Properties predicted by machine learning for materials that may not exist (not calculations).

Compound & Functional & Remark & Effective work function (EWF) [eV] \\
\hline
Au3Ru on amorphous HfO2 & ML-r²SCAN & a learned potential made the glass; this method failed a lab check & 4.83 \\
largely disordered Mg3Ba on amorphous ZrO2 & ML-r²SCAN & a learned potential made the glass; this method failed a lab check & 3.46 \\
Re3V on amorphous Al2O3, interfacial oxygen 2 nm⁻² & ML-r²SCAN & a learned potential made the glass; this method failed a lab check & 4.36 \\
W3Ti on amorphous HfSiO4 & ML-r²SCAN & a learned potential made the glass; this method failed a lab check & 4.09 \\
crystalline W3HfN4 on amorphous Al2O3, interfacial oxygen 7 nm⁻² & ML-r²SCAN & a learned potential made the glass; this method failed a lab check & 5.37 \\
SnTi on amorphous HfO2, interfacial oxygen 2 nm⁻² & ML-r²SCAN & a learned potential made the glass; this method failed a lab check & 3.85 \\
largely disordered BeTa on amorphous SiO2 & ML-r²SCAN & a learned potential made the glass; this method failed a lab check & 3.84 \\
largely disordered Pt3Sr on amorphous ZrO2 & ML-r²SCAN & a learned potential made the glass; this method failed a lab check & 4.21 \\